# Properties predicted by machine learning for materials that may not exist

With ML-DFT (r2SCAN), we obtain for Mg5Zr5Fe2Ir5Pd3 (space group Pm) a Poisson ratio of 0.332.

Calculations on Fr2MgFeF7 (space group P21/m) with ML-r2SCAN+U yield a Poisson ratio of 0.275.

Calculations on Ti3Sn5 (space group Cmmm) with ML-DFT (r2SCAN) yield a Poisson ratio of 0.289.

Calculations on Cr3Ga2Ni3 (space group Pmmm, #47) with ML-DFT (r2SCAN) yield a Poisson ratio of 0.261.

With ML-DFT (r2SCAN), we obtain for Al2Co7FeSn7 (space group I4/mmm, #139) a Poisson ratio of 0.262.

Calculations on AuFe5Pd2 (space group I4/mmm, #139) with ML-DFT (r2SCAN) yield a Poisson ratio of 0.356.

With ML-DFT (r2SCAN), we obtain for Ag3CuF6 (space group P21/c, #14) a Poisson ratio of 0.425.

With ML-DFT (r2SCAN), we obtain for C2FePdSc (space group I-4m2, #119) a Poisson ratio of 0.328.

With ML-DFT (r2SCAN), we obtain for AsPtSi2Sn (space group I4mm, #107) a Poisson ratio of 0.330.

With ML-DFT (r2SCAN), we obtain for C4CrSi4V7 (space group P63/mmc, #194) a Poisson ratio of 0.233.

Calculations on Ag2Ca (space group I-42d, #122) with ML-DFT (r2SCAN) yield a Poisson ratio of 0.370.

With ML-DFT (r2SCAN), we obtain for Nb2PtSn2 (space group R-3m) a Poisson ratio of 0.354.

With ML-DFT (r2SCAN), we obtain for Ca2ScZn3 (space group Cmmm) a Poisson ratio of 0.240.

Calculations on Al3La9ScY3 (space group Fmmm, #69) with ML-DFT (r2SCAN) yield a Poisson ratio of 0.264.

Calculations on Pd2Sn4Sr3 (space group C2/m, #12) with ML-DFT (r2SCAN) yield a Poisson ratio of 0.287.

Calculations on Ga9Ge7Pt2SiY (space group I4mm, #107) with ML-DFT (r2SCAN) yield a Poisson ratio of 0.306.

Calculations on B10CeGe3Li3Pr2 (space group P4, #75) with ML-DFT (r2SCAN) yield a Poisson ratio of 0.171.

With ML-DFT (r2SCAN), we obtain for Nd3O7Ta (space group Cmcm, #63) a Poisson ratio of 0.269.

Calculations on LaNi13Tb2Zn6 (space group P2, #3) with ML-DFT (r2SCAN) yield a Poisson ratio of 0.326.

Calculations on Ba5SrBi4 (space group C2/m) with ML-r2SCAN+rVV10 yield a Poisson ratio of 0.304.

Calculations on Cu4Mg3Y2 (space group C2/m, #12) with ML-DFT (r2SCAN) yield a Poisson ratio of 0.338.

Calculations on Ge2SrTe (space group Pmm2, #25) with ML-DFT (r2SCAN) yield a Poisson ratio of 0.286.

Calculations on Ag7Ca14In5Y (space group P63/mmc, #194) with ML-DFT (r2SCAN) yield a Poisson ratio of 0.283.

Calculations on Mn3N2 (space group R-3c, #167) with ML-DFT (r2SCAN) yield a Poisson ratio of 0.240.